Estimates, from a fitted model

Columns: ML-estimated band gap energy [electron-volts]; ML-estimated formation energy [eV/atom]; ML-estimated optical dielectric constant
Ba0.4Sr0.6H2 is 3.59, -0.62, 3.8
HfS1.93Te0.07 is 1.63, -1.74, 7.3
InSbO4 is 3.54, -1.81, 3.9
Hg0.72Cd0.28Se is 0.48, -0.35, 10
Na2Sb4SnZn3 is 0.21, -0.25, 14
RbSrF3 is 10.25, -3.67, 2.0
Cd0.94Co0.06F2 is 5.95, -2.41, 2.4
AgSeO4 is 1.20, -0.56, 5.6